Surrogate-model predictions

Q: What does estimated r2SCAN+rVV10 give for Pnma IrSi(011) on I41/a BaMoO4(101) (remark: this method failed a lab check: work of separation)?
A: The interface separation energy is 0.88 J/m2.

Q: What does estimated r2SCAN+rVV10 give for YbSi2(10-11) (P6/mmm) grown on ScSe(100) (Fm-3m)?
A: The interface separation energy is 1.14 J/m2.

Q: What does estimated r2SCAN+rVV10 give for P4/mmm CoPt(100) on Cmcm YGe(010)?
A: The interface separation energy is 3.52 J/m2.

Q: What does estimated r2SCAN+rVV10 give for YNi2(110) (Fd-3m) grown on CdAs2O6(10-10) (P-31m) (remark: this method failed a lab check: work of separation)?
A: The interface separation energy is 4.01 J/m2.